Learned estimates of DFT results for known or invented materials (not calculations).

Task: estimate the ML-r²SCAN+rVV10 result for NdZn (110) (Pm-3m)/Bi2Te2S (0001) (R-3m) (remark: this method failed a lab check).
Answer: work of separation 1.36 J/m²